compound, space group, system, theory, remark, result
aluminum hydride Al6H10, Cmc2_1, -, ML-HSE06, -, predicted band gap 2.14 eV
indium aluminum arsenide In2AlAs3, Imm2, -, ML-HSEsol, -, static permittivity 12.5
palladium zinc arsenide Pd7ZnAs2, I4/mmm, (001) surface plane, ML-r²SCAN, -, surface energy 1.14 J/m²
SnH2F4, Cc, -, ML-r2SCAN+rVV10, -, mean electron mass 1.54 electron masses
C12H8HgN2O5, P-1, -, ML-r2SCAN+rVV10, -, mean electron mass 5.2 electron masses
lithium tantalum niobium oxide Li4TaNb3O12, R3, "lithium vacancy migration, ion charge: 1, path: the easiest", ML-r2SCAN on a learned potential's paths, -, migration barrier 1.26 eV
TaSi2 on AlGaSb2(110), -, -, ML-r²SCAN, -, interface energy 1.54 J/m²
Sn2Cu2Ga5Sr3Ge, P4mm, -, ML-r²SCAN, -, resistivity at 300 K 26.7 μΩ cm
Cd(0001)–WO3(001) (monoclinic tungsten trioxide type) interface, -, -, ML-r2SCAN+rVV10, this method failed a lab check, work of separation 0.62 J/m²
L12 ThRh3(111) on top of hexagonal AlN(11-20), -, -, ML-r2SCAN+rVV10 with HSE06 band edges, this method failed a lab check, electron barrier 3.09 eV
sodium antimonide Na2Sb, Fm-3m, -, ML-r²SCAN, -, resistivity at 300 K 45.4 μΩ cm
a-Mg0.7Ta0.3O1.45 in contact with 4H-SiC, -, -, ML-r2SCAN with hybrid band edges, a learned potential made the glass; this method failed a lab check, electron barrier 0.51 eV